Estimates from a network trained on simulations (not calculations)

At the ML-r²SCAN+rVV10 with HSE06 band edges level, P-6m2 NbN(10-10) on Pa-3 MgSe2(110) (remark: this method failed a lab check) shows an electron barrier of 1.79 eV.
According to ML-r²SCAN+rVV10 with HSE06 band edges, the cubic TiN(100)/monoclinic Al2O3(100) contact (remark: this method failed a lab check) has an electron barrier of 1.52 eV.
At the ML-r²SCAN+rVV10 with HSE06 band edges level, the tetragonal CuAl2(110)/hexagonal AlN(0001)B contact, fit 2 (remark: this method failed a lab check) shows an electron barrier of 2.14 eV.
At the ML-r²SCAN+rVV10 with HSE06 band edges level, Pm-3m VRh3(100) on P42/nmc HfO2(100) (remark: this method failed a lab check) shows an electron barrier of 2.10 eV.